Approximate values from a learned model for known or invented materials (not simulated directly)

| crystal | space group | theory | remark | result |
|---|---|---|---|---|
| Mg2PdCuSnSb | R3m, No. 160 | ML-r2SCAN+rVV10 | - | estimated band gap 0.00 eV |
| bilayer V2TeS2 | - | ML-r2SCAN+rVV10 | this method failed a lab check | work of separation 0.347 J/m² |